About these data: all values are estimated by a machine-learned model of the named method and are neither calculated nor measured. Some random noise has been added.

Result for a defect pair of substitutional aluminum on the germanium site and substitutional vanadium on the germanium site in zinc-blende Si0.5Ge0.5 (F-43m, an ordered alloy), estimated HSE level, binding energy (positive if they attract) (between neutral defects): 0.9 eV.
In the estimated HSE description of Cl$_{\mathrm{Ge}}$–C$_{\mathrm{i}}$ in α-germanium, the binding energy (positive if they attract) (between neutral defects) is 2.06 eV.
System: a film of Sn (100) on B-terminated ScB$_2$ (11$\bar{2}$1) with O at a coverage of 3/4 ML at the interface (remark: this method has passed no lab check, and failed one on pairs that react); functional: estimated r²SCAN+rVV10; relaxed separation work (lower of the values for leaving the impurity on the film or on the substrate): 0.74 J m-2.
Entry for a defect pair of an interstitial N atom and a vanadium dopant on a Ge site in zinc-blende Si<sub>0.5</sub>Ge<sub>0.5</sub> (F-43m, ordered mixed crystal): estimated HSE binding energy (positive if they attract) (between neutral defects) = 2.81 eV.
